# A fitted model's guesses

orthorhombic C6GdN9 (Cmcm), (010) slab by ML-r²SCAN => ionization potential (IP) 7.1 eV
rhodium dioxide/AlGaN2(10-10) metal-semiconductor junction by ML-r2SCAN with HSE06 band edges (remark: this method failed a lab check) => n-type Schottky barrier height 2.6 eV
VFe/AlGaN2(000-1) metal-semiconductor junction by ML-r2SCAN with HSE06 band edges (remark: this method failed a lab check) => n-type Schottky barrier height 1.6 eV
bismuth(01-12)/1L hafnium diselenide contact by ML-r2SCAN+rVV10 with HSE06 band edges (remark: this method failed a lab check) => n-type Schottky barrier height 0.2 eV